Learned estimates of DFT results:

crystal	symmetry	theory	remark	predicted direct band gap [eV]
CuSb<sub>2</sub>P<sub>2</sub>PdO<sub>12</sub>	P2<sub>1</sub>/c, no. 14	ML-r2SCAN meta-GGA	-	0.99
DyTmCu2O4	P2/m	ML-HSE06 hybrid DFT	4f levels left out	3.85
NiSr<sub>3</sub>Sb<sub>2</sub>O<sub>9</sub>	P6<sub>3</sub>/mmc, no. 194	ML-r2SCAN meta-GGA	-	2.59
MgSrH<sub>4</sub>	Cmc2<sub>1</sub>, no. 36	ML-GW (G0W0@r²SCAN)	-	5.40
GaSr<sub>3</sub>YCaO<sub>7</sub>	P6<sub>3</sub>mc, no. 186	ML-HSE06 hybrid DFT	-	4.61
CoMnGdSrO<sub>6</sub>	P2<sub>1</sub>, no. 4	ML-r²SCAN+U	-	1.33
Fe<sub>3</sub>V<sub>6</sub>Si<sub>2</sub>P<sub>2</sub>O<sub>20</sub>	P-3m1, no. 164	ML-r²SCAN+U	-	0.77
Sc<sub>3</sub>CsS<sub>5</sub>	C2/m, no. 12	ML-r²SCAN+rVV10	-	2.09